Surrogate-model predictions

formula, symmetry, system, theory, remark, result
diamond cubic Si, Fd-3m, Ag on Si's site next to C on Si's site, ML-estimated DFT-HSE06, shallow levels aren't counted, ε(+1/0) − E_v 0.11 eV
gallium nitride, -, Ta(Ga)–Gaᵢ center, ML-DFT-HSE06, shallow levels aren't counted, ε(+2/+1) − E_v 2.12 eV